Machine-learning estimates, not calculations

Compound, Method, Remark, Result
cubic ZnS (110)/BiFeO3 (11-20) stack, ML-r2SCAN+rVV10, -, interface separation energy 1.23 J/m2
InTe (111)/MoSi2 (001) stack, ML-r2SCAN+rVV10, -, interface separation energy 1.11 J/m2
Ti5Se4 (100)/MgBr2 (0001) stack, ML-r2SCAN+rVV10, this method failed a lab check: work of separation, interface separation energy 0.21 J/m2
Cr3Si (110)/AgAlTe2 (110) stack, ML-r2SCAN+rVV10, this method failed a lab check: work of separation, interface separation energy 3.03 J/m2
RhSi (111)/Y2C (0001) stack, ML-r2SCAN+rVV10, -, interface separation energy 3.42 J/m2
TaIr3 (100)/Ta2GaC (0001) stack, ML-r2SCAN+rVV10, -, interface separation energy 6.81 J/m2
Fm-3m Au(111) on Fm-3m HgPo(110), ML-r2SCAN+rVV10, -, interface separation energy 1.43 J/m2
TmIn3 (110)/MoGe2 (001) stack, ML-r2SCAN+rVV10, -, interface separation energy 2.43 J/m2
Sb (0001) on a ScN (001) (rock salt structure) substrate, ML-r2SCAN+rVV10, this method failed its lab check, work of interfacial separation per unit area 0.53 J/m2
P213 RuSi(110) on Fm-3m Li2Te(110), ML-r2SCAN+rVV10, -, interface separation energy 1.15 J/m2
Na(110) on Y2SiO5(001) (X2 oxyorthosilicate structure), ML-r2SCAN+rVV10, this method failed a lab check: a work of adhesion's change between two substrates, work of interfacial separation per unit area 0.72 J/m2
Hf (0001) on a ZnO (10−10) (wurtzite structure) substrate, ML-r2SCAN+rVV10, this method failed a lab check: a work of adhesion's change between two substrates, work of interfacial separation per unit area 2.93 J/m2
In (110)/AlInN2 (110) [wurtzite (10-10)] stack, ML-r2SCAN+rVV10, this method failed a lab check: work of separation, interface separation energy 1.39 J/m2
cubic PbTiO3 (110)/Sm2O2Te (103) stack, ML-r2SCAN+rVV10, -, interface separation energy 1.38 J/m2
Er (0001)/ZnV2O6 (001) stack, ML-r2SCAN+rVV10, this method failed a lab check: work of separation, interface separation energy 3.5 J/m2
ZrC (100)/LaBr3 (11-20) stack, ML-r2SCAN+rVV10, this method failed a lab check: work of separation, interface separation energy 0.46 J/m2
Li3Sb (111)/rhombohedral InSe (0001) stack, ML-r2SCAN+rVV10, -, interface separation energy 0.42 J/m2
Li (110) on a BN (110) (zinc blende structure) substrate, ML-r2SCAN+rVV10, this method failed its lab check, work of interfacial separation per unit area 1.46 J/m2
TlBiTe2 (0001)/RbTbS2 (0001) stack, ML-r2SCAN+rVV10, -, interface separation energy 0.35 J/m2
Pm-3m MgAg(110) on P63/mmc Cr2AlC(0001), ML-r2SCAN+rVV10, -, interface separation energy 3.03 J/m2
Fm-3m Rb2Se(111) on Fm-3m Na2Te(111), ML-r2SCAN+rVV10, -, interface separation energy 0.32 J/m2
W2C (010)/BaTe3 (100) stack, ML-r2SCAN+rVV10, this method failed a lab check: work of separation, interface separation energy 2.46 J/m2
GaAs (111)B/La2O2Se (0001) stack, ML-r2SCAN+rVV10, -, interface separation energy 1.01 J/m2
Bi2O2Se (101)/TiO2 (110) [P42/mnm] stack, ML-r2SCAN+rVV10, -, interface separation energy 0.46 J/m2